- Ba2AmSbO6 (R-3): ML-DFT-r2SCAN hole effective mass 2.7 m_0
- TiCuF4 (C2/c): ML-DFT-r2SCAN hole effective mass 12 m_0